At the ML-r2SCAN on a learned potential's paths level, Cu diffusion via vacancies in Cu8 O21 Se3 Si8 [R-3] (ion charge: 2, path: the easiest) shows a migration barrier Em of 1.24 eV.
According to ML-r2SCAN+rVV10 with HSE06 band edges, the Pb(001)/Sn-terminated CaSnO3(010) (orthorhombic perovskite structure) interface has an n-type SBH of 1.17 eV.
According to ML-DFT (r2SCAN), KCuGeSe3 [C2/c] (temperature: 300) has a lattice contribution to the thermal conductivity at 300 K (directional average, single isotope per element, r2SCAN + BTE) of 0.83 W/(m·K).
According to ML-r2SCAN+rVV10, MnPtSe4 [C2/m] has a plasma frequency of 1.97 eV.
According to ML-HSE06 with spin-orbit coupling where it matters, over all directions, lanthanum silver oxysulfide [P4/nmm] (carriers: electrons) has an electron effective mass of 0.38 m_e.
At the ML-r2SCAN+rVV10 level, I4/mmm In(001) on P63/mmc NiSb(0001) (remark: this method failed a lab check) shows a W_sep of 2.53 J m⁻².
At the ML-DFT (r2SCAN) level, Hf5 N4 [R-3m] shows a shear modulus of elasticity of 126 GPa.
At the ML-r2SCAN+rVV10 level, amorphous Si:H (88 at.% Si and 12 at.% H, mass density 2.188 g cm⁻³) (remark: a learned potential made the glass) shows a formation energy of 0.26 eV/atom.
At the ML-DFT (r2SCAN) level, Sc9Ta21Nb8C31 [P-1] shows an estimated VBM–CBM gap of 0.00 eV.
According to ML-r2SCAN+U, Co1 Cu5 O13 Sc6 [Amm2] has a shear modulus of elasticity of 48.3 GPa.
According to ML-r2SCAN with HSE06 band edges, interstitial H in Cs3ErTe3 [C2/m] (in the growth that favours it most) (remark: further charges may be stable) has a defect formation energy E^f for a mid-gap Fermi level of 1.44 eV.
At the ML-DFT (r2SCAN) level, Cu10W18Au5 [C2/m] shows an estimated VBM–CBM gap of 0.00 eV.
At the ML-r2SCAN+rVV10 level, Cs5 I2 Sb2 [Cmce] shows an E_f of -1.11 eV/atom.
According to ML-r2SCAN with HSE06 band edges, P substituting for O (PO) in lanthanum lutetium oxide [Pnma] (growth conditions most conducive to defect formation) (remark: further charges may be stable) has a defect formation energy E^f for a mid-gap Fermi level of 3.12 eV.
According to ML-hybrid DFT (HSE06), Sr2TaNb3O12 [Pm-3] has an estimated VBM–CBM gap of 3.56 eV.
At the ML-DFT (r2SCAN) level, the (101) surface of Mo1 O6 Rb1 V1 [Pnma] shows a valence band maximum below the vacuum level of 6.78 eV.
At the ML-r2SCAN+U+rVV10 level, K2Be(CO3)2·4H2O [P21/c] shows a hole effective mass mp* of 24.3 m_e.
According to ML-DFT (r2SCAN), Al1 Na2 O5 Ta1 [Cc] has a bulk modulus B of 110 GPa.
At the ML-r2SCAN with hybrid band edges level, GaN with an amorphous Al0.6Y0.4O1.5 overlayer (remark: a learned potential made the glass; this method failed a lab check) shows a conduction band offset (Al0.6Y0.4O1.5 relative to GaN) of 2.01 eV.
At the ML-r2SCAN+rVV10 level, monoclinic zinc diarsenide shows an estimated VBM–CBM gap of 0.50 eV.
According to ML-DFT (r2SCAN), amorphous Sr–Si–Mg–O (21.8 at.% Sr, 16.3 at.% Si, 3.8 at.% Mg and 58.2 at.% O) (remark: a learned potential made the glass) has a formation energy of -3.16 eV/atom.
At the ML-hybrid DFT (HSE06) level, Co1 F4 Ni1 [I-42m] shows an estimated VBM–CBM gap of 5.08 eV.
According to ML-r2SCAN+D3, amorphous SiTeSe (atomic ratio Si:Te:Se = 9:29:62) (remark: a learned potential made the glass) has a formation energy of -0.06 eV/atom.
At the ML-r2SCAN and r2SCAN+rVV10 level, Br3 Hf1 I3 Li1 Tl1 [R-3] shows an ε(0) of 10.7.
According to ML-DFT (r2SCAN), the (021) surface of Al1 Mn3 Ni4 [Fmmm] has a WF of 4.37 eV.
According to ML-DFT (r2SCAN), Al8 Fe6 Ga3 Li3 [Cmme] has an estimated VBM–CBM gap of 0.00 eV.
At the ML-hybrid DFT (HSE06) level, Ra3CaIn2Si4O15 [P-1] shows an electronic contribution to the dielectric constant of 3.07.
At the ML-DFT (r2SCAN) level, HoRh2Si2 [I4/mmm] shows a resistivity ρ at 300 K of 18.5 μΩ-cm.
According to ML-RPBE, the (001) surface of Al1 Bi1 Rh2 [P4/mmm] has a DFT-RPBE adsorption energy E_ads of N of 1.77 eV.
According to ML-r2SCAN+rVV10, rhombohedral Pt3Te4(0001) on top of tetragonal MgF2(100) (remark: this method failed a lab check) has a W_sep of 0.23 J m⁻².
At the ML-DFT (r2SCAN) level, the Ga–In exchange defect in Ba3 Ga9 In7 Sn2 [I4/mmm] (charge: 0) shows an energy cost of swapping two nearby atoms of -0.05 eV.
According to ML-DFT (r2SCAN), the (131) surface of CaCuCd2 [Cmcm] has a WF of 3.53 eV.